Approximate values from a learned model for materials that may not exist

Compound  Space group  Theory  Result
monoclinic Hf2Se3Te3  Pm  ML-DFT-r2SCAN  clamped-ion permittivity ε∞ computed with the r2SCAN functional 11.9
monoclinic CsCl3O4(100) surface  P2_1/c  ML-DFT-r2SCAN  γ_surf 0.10 J/m²
hexagonal BCo6In4Ga2  P6/mmm  ML-DFT-PBEsol  shear modulus 74 GPa
monoclinic Gd2ZnGeO6  P2_1/c  ML-DFT-r2SCAN  predicted energy band gap 4.06 eV